Surrogate-model predictions

We ran estimated r²SCAN+rVV10 on the NbPd₃(001) [I4/mmm]/LaAlO₃(011̄2) [R3̄c] interface (remark: this method failed a lab check: work of separation) and found that its work of separation is 2.23 J/m².
When the K(110) [Im3̄m]/LaRh₂(100) [Fd3̄m] interface is calculated with estimated r²SCAN+rVV10, the work of separation is 1.02 J/m².
We ran estimated r²SCAN+rVV10 on the CaS(100) [Fm3̄m]/BN(100) [F4̄3m] interface and found that its work of separation is 0.85 J/m².
We ran estimated r²SCAN+rVV10 on the BN(110) [F4̄3m]/MgTiO₃(101̄4) [R3̄] interface and found that its work of separation is 1.88 J/m².
When the W₂C(111) [Pbcn]/K₂SnCl₆(100) [Fm3̄m] interface is calculated with estimated r²SCAN+rVV10 (remark: this method failed a lab check: work of separation), the work of separation is 1.01 J/m².
When the MnO₂(100) [P4₂/mnm]/Cu₂HgSiTe₄(001) [I4̄2m] interface is calculated with estimated r²SCAN+rVV10, the work of separation is 0.74 J/m².
When the Mo₅Ge₃(100) [I4/mcm]/Cu(111) [Fm3̄m] interface is calculated with estimated r²SCAN+rVV10, the work of separation is 2.32 J/m².
We ran estimated r²SCAN+rVV10 on the YGe₃(010) [Cmcm]/MoO₂(100) [P4₂/mnm] interface and found that its work of separation is 2.43 J/m².